Neither calculated nor measured, every value below is a machine-learned model's estimate of what the named method would find. Some random noise has been added.

With ML-estimated HSE06 hybrid DFT, the binding energy (positive if they attract) (between neutral defects) for bismuth on a lattice site adjacent to lithium at an interstitial site (Bi_Ge–Li_i) in diamond-cubic germanium is about 0.2 eV.
Evaluating the segregation energy (best interface site versus semiconductor bulk, negative values favour pile-up) for Zn at an interstitial site placed at the YIn3 (relaxed from COD 1539399)-on-Si(100) interface (remark: an idealized interface) with ML-estimated r2SCAN meta-GGA gives about -2.0 eV.
Entry for a complex of the Fe interstitial and a Zr vacancy in monoclinic hafnium zirconate (Pc, ordered arrangement of the alloy atoms): ML-estimated HSE06 hybrid DFT pair binding energy (energy cost of separating the pair) for neutral defects = 8.7 eV.
With ML-estimated HSE06 hybrid DFT, the binding energy (positive if they attract) (between neutral defects) for vanadium on C's site next to interstitial Mn in C (Fd-3m) is 3.6 eV.
Density functional theory with ML-estimated r2SCAN meta-GGA puts the segregation energy (dopant energy at the best interface site minus that inside the semiconductor) for the Pt/Ge(110) interface with interstitial Fe (remark: an idealized interface) at about -2.1 eV.
This section concerns Cu(001) bonded to N-terminated tungsten carbide-type TaN(0001) with 0.44 ML of B in between (remark: not checked against measurements), whose relaxed film-substrate work of separation in ML-estimated r2SCAN meta-GGA is 1.4 J m-2.
